Predictions of a model fitted to DFT for possibly hypothetical materials (not calculations):

We ran ML-r²SCAN+rVV10 on the (010) surface of Na2MgH4 in Pbam, No. 55 and found that its VBM depth below vacuum is 5.1 eV.

We ran ML-r²SCAN with HSE06 band edges on a carbon substitutional on arsenic in CdSiAsN in I212121, No. 24 (at the allowed chemical potentials that minimize its formation energy) (remark: further charges may be stable) and found that its formation energy (EF = Eg/2) is 2.6 eV.

We ran ML-r²SCAN+U on Sr2FeAs2O6 in C2/m (at 300 K) and found that its phonon thermal conductivity of the isotopically pure crystal is 2.1 W/(m·K).

We ran ML-r²SCAN+rVV10 with HSE06 band edges on GeS monolayer/TaN(110) (remark: this method failed a lab check) and found that its φBn is 1.2 eV.